Estimates, from a fitted model

For each compound: ML-estimated band gap [electronvolts]; ML-estimated thermal conductivity [W/(cm K)]; ML-estimated incompressibility [GPa]
La₂Mn₁.₇Fe₀.₃Se₂O₃ 1.4, 0.0206, 81
La2.74Ca0.26Te4 1.0, 0.0079, 55
CsIn0.8Ga0.2Se2 2.6, 0.0062, 18.2
AgMgO₄P (Pna2₁) 4.3, 0.0161, 89
BiCl₆Cs₂Rb (Fm3̄m) 3.3, 0.00384, 15.5
Li₀.₂Be₀.₈Ge₀.₈Ga₁.₂N₃ 4.0, 0.144, 188
RbZrAgSe3 1.2, 0.0060, 34.2
AgLa₂O₄ 1.3, 0.104, 127
Cr₁.₇Ga₀.₃O₃ 3.2, 0.080, 226
Ba₂As₁.₁Sb₀.₉S₅ 1.9, 0.0071, 30.3
Ba₂EuP₂ 1.0, 0.0132, 36.5
Ni₀.₄₇Mg₀.₅₃O 4.0, 0.190, 169
Rb₂S₆TeTm₂ 2.2, 0.0101, 35.0
CsInTe₁.₇Au₀.₃ 1.5, 0.00379, 16.4
IO₂SbSr 3.2, 0.0120, 39.5
K₂Zn₃Sn₀.₀₅Ge₁.₉₅S₈ 3.1, 0.0137, 27.7
AsBa₂Cr₂F₁₈H₃ 4.3, 0.0098, 27.1
NSeSr₃ (Pm3̄m) 1.4, 0.0489, 53
BaCu₁.₂Ag₀.₈SnSe₄ 1.6, 0.00499, 38.6
Na₀.₅₈Li₀.₅₈Sc₁.₁₈Sb₀.₆₆O₄ 4.6, 0.0275, 121
As₂MgNaO₇Rb 5.1, 0.0182, 49.8
O₉Ru₂Sb₂ 1.2, 0.120, 202
HfHo₂Se₅ 0.8, 0.0115, 76
BiCoSe₃ (P4mm) 0.51, 0.0122, 38.1
F₆Rb₃Tb 8.9, 0.0134, 31.6
Cs0.08Tl0.92Cl 3.4, 0.00362, 20.7
Ca1.5Cu1.5Co2O6 (R-3c) 1.0, 0.0338, 142
Rb0.05Cs0.95EuBr3 2.9, 0.0074, 16.8
Ba₃NdO₁₂P₃ 6.9, 0.0165, 80
Sn0.35Te0.42Pb0.65Se0.58 0.12, 0.0098, 46.4
Ag₃LiTe₄Ti 1.4, 0.0076, 27.3
Bi₃Cs₂In₆Te₁₄ 0.9, 0.00368, 20.2